According to ML-r²SCAN+rVV10 with HSE06 band edges, a H interstitial in tetragonal GeS (I41/acd) (optimal growth conditions for forming the defect) (remark: further charges may be stable) has a formation energy ΔE_f with the Fermi level at the center of the bandgap of 1.61 eV.

According to ML-r²SCAN with HSE06 band edges, interstitial Cu in Cu2HgO4 (C2/m) (in the growth that favours it most) (remark: further charges may be stable) has a formation energy ΔE_f with the Fermi level at the center of the bandgap of 0.84 eV.

At the ML-r²SCAN with HSE06 band edges level, O-site S in tilasite (CaMgAsO4F) (optimal growth conditions for forming the defect) (remark: further charges may be stable) shows a formation energy ΔE_f with the Fermi level at the center of the bandgap of 2.51 eV.

According to ML-r²SCAN+rVV10 with HSE06 band edges, Ag-site Sr in rhombohedral Ag3K3As2 (R-3m) (optimal growth conditions for forming the defect) (remark: further charges may be stable) has a formation energy ΔE_f with the Fermi level at the center of the bandgap of 2.28 eV.

According to an ML model of the study of a defect (r²SCAN, against HSE06's band edges), interstitial H in Sn3TiO8 (Immm) (remark: further charges may be stable) has a ΔE_f of the defect at midgap under optimal growth conditions for its formation of -0.23 eV.

According to ML-r²SCAN+rVV10 with HSE06 band edges, Sn on Ge's site in GeSnS3 (P21/c) (in the growth that favours it most) (remark: further charges may be stable) has a formation energy ΔE_f with the Fermi level at the center of the bandgap of 0.32 eV.

According to an ML model of the study of a defect (r²SCAN+rVV10, against HSE06's band edges), S-site P in tetragonal ordered Mg0.8Cd0.2S (I4/m) (remark: further charges may be stable) has a ΔE_f of the defect at midgap under optimal growth conditions for its formation of 1.27 eV.

At the ML-r²SCAN+rVV10 with HSE06 band edges level, Zn on Cs's site in CsErZnSe3 (Cmcm) (in the growth that favours it most) (remark: further charges may be stable) shows a formation energy ΔE_f with the Fermi level at the center of the bandgap of 1.73 eV.

According to ML-r²SCAN with HSE06 band edges, a N-on-La antisite in monoclinic LaLi3N2 (P21/c) (optimal growth conditions for forming the defect) (remark: further charges may be stable) has a formation energy ΔE_f with the Fermi level at the center of the bandgap of 4.12 eV.

According to ML-r²SCAN+rVV10 with HSE06 band edges, Te-site Ta in hexagonal GaTe (P63/mmc) (optimal growth conditions for forming the defect) (remark: further charges may be stable) has a formation energy ΔE_f with the Fermi level at the center of the bandgap of 3.46 eV.

At the ML-r²SCAN+rVV10 with HSE06 band edges level, Te-site N in rhombohedral SiAsTe3 (R-3) (optimal growth conditions for forming the defect) (remark: further charges may be stable) shows a formation energy ΔE_f with the Fermi level at the center of the bandgap of 2.87 eV.

According to an ML model of the study of a defect (r²SCAN, against HSE06's band edges), interstitial B in MgMo2O7 (P21/c) (remark: further charges may be stable) has a ΔE_f of the defect at midgap under optimal growth conditions for its formation of 2.69 eV.

At the ML model of the study of a defect (r²SCAN+rVV10, against HSE06's band edges) level, interstitial Ga in YRhH6 (R-3m) (remark: further charges may be stable) shows a ΔE_f of the defect at midgap under optimal growth conditions for its formation of 2.93 eV.

At the ML model of the study of a defect (r²SCAN+rVV10, against HSE06's band edges) level, a H interstitial in trigonal S (P3121) (remark: further charges may be stable) shows a ΔE_f of the defect at midgap under optimal growth conditions for its formation of 1.61 eV.

At the ML model of the study of a defect (r²SCAN, against HSE06's band edges) level, Zn-site Ir in hexagonal Ga2Zn3N4 (P63/mmc) (remark: further charges may be stable) shows a ΔE_f of the defect at midgap under optimal growth conditions for its formation of 2.68 eV.

According to ML-r²SCAN with HSE06 band edges, Al-site B in orthorhombic AlBa3F9 (Pnma) (optimal growth conditions for forming the defect) (remark: further charges may be stable) has a formation energy ΔE_f with the Fermi level at the center of the bandgap of 0.70 eV.